LaScP (P4/nmm), (001) surface by ML-r2SCAN -> work function 2.47 eV
(001)-oriented tetragonal AuSnTa surface (No. 129) by ML-r2SCAN -> work function 4.57 eV
(100)-oriented orthorhombic Bi$_{11}$InPd$_6$ surface (No. 25) by ML-r2SCAN -> work function 4.21 eV
(311)-oriented orthorhombic Hf$_4$B$_3$C$_2$ surface (No. 63) by ML-r2SCAN -> work function 3.80 eV
(103)-oriented tetragonal RuCd$_2$PuDy surface (No. 139) by ML-r2SCAN -> work function 3.40 eV
(100)-oriented tetragonal AlNb$_2$Li surface (No. 139) by ML-r²SCAN+rVV10 -> work function 3.92 eV
CuNGe (P3212), (0001) surface by ML-r2SCAN -> work function 4.91 eV
(02$\bar{2}$1)-oriented trigonal CoSi$_9$ surface (No. 164) by ML-PBEsol -> work function 4.79 eV